Task: estimate the ML-r2SCAN result for crystalline Y3BaN4 deposited on a-ZrO2, with 7 O/nm² at the interface (remark: a learned potential made the glass; this method failed a lab check).
Answer: metal gate effective work function 4.08 eV

Q: What does ML-r2SCAN give for hexagonal CoPt2Ga (P6_3/mmc)?
A: The bulk modulus K is 202 GPa.

Q: What does ML-r2SCAN+rVV10 give for melt-quenched amorphous Ge–Te–Se–S (26 at.% Ge, 14 at.% Te, 5 at.% Se and 55 at.% S) (remark: a learned potential made the glass)?
A: The tensile modulus is 14.8 GPa.

Task: estimate the ML-HSE06, on the structure from r2SCAN+U result for MgZnBi4O8 (F-43m).
Answer: high-frequency relative permittivity 4.98

Q: What does ML-r2SCAN+rVV10 give for Fm-3m MgS(100) on C2/c MgGeO3(11-1) (remark: this method failed a lab check)?
A: The work of separation is 0.85 J m-2.

Q: What does ML-r2SCAN give for a (110)-oriented monoclinic HfNb2Pd4Rh2 surface (Cm)?
A: The work function φ is 4.37 eV.

Task: estimate the ML-r2SCAN+rVV10 result for melt-quenched amorphous Ge–Te–S (9 at.% Ge, 80 at.% Te and 11 at.% S) (remark: a learned potential made the glass).
Answer: formation energy 0.08 eV atom⁻¹

Task: estimate the ML-r2SCAN+rVV10 result for tetragonal Ba2MgZn3As4 (P4_2/mcm).
Answer: electron effective mass 0.265 m₀